Estimates for ideal, clean interfaces

When rhombohedral Pt<sub>3</sub>Te<sub>4</sub>(0001) deposited on tetragonal Hf<sub>3</sub>Te<sub>2</sub>(001) is calculated with estimated r²SCAN+rVV10, the work of separation W<sub>sep</sub> is 0.36 J m⁻².

When Pnma MoGe2(001) on P42/mnm CoF2(100) is calculated with estimated r²SCAN+rVV10 (remark: this method failed a lab check: work of separation), the work of separation W<sub>sep</sub> is 0.99 J m⁻².

When Pm-3m LaSn3(100) on Pa-3 SrN2O6(100) is calculated with estimated r²SCAN+rVV10 (remark: this method failed a lab check: work of separation), the work of separation W<sub>sep</sub> is 0.92 J m⁻².

When Fm-3m Rb2PbCl6(100) on R-3m AgScO2(01-12) is calculated with estimated r²SCAN+rVV10, the work of separation W<sub>sep</sub> is 0.4 J m⁻².

When cubic TbHg(111) deposited on hexagonal Ni<sub>3</sub>N(0001) is calculated with estimated r²SCAN+rVV10, the work of separation W<sub>sep</sub> is 3.58 J m⁻².

We ran estimated r²SCAN+rVV10 on Ia-3 Dy2O3(110) on F-43m ZnTe(110) and found that its work of separation W<sub>sep</sub> is 0.53 J m⁻².

We ran estimated r²SCAN+rVV10 on Pm-3m PdCu3(111) on Pm-3m TmTl(111) and found that its work of separation W<sub>sep</sub> is 2.66 J m⁻².

When kagome CoSn(0001) deposited on cubic C(110) is calculated with estimated r²SCAN+rVV10 (remark: this method failed a lab check: work of separation), the work of separation W<sub>sep</sub> is 4.45 J m⁻².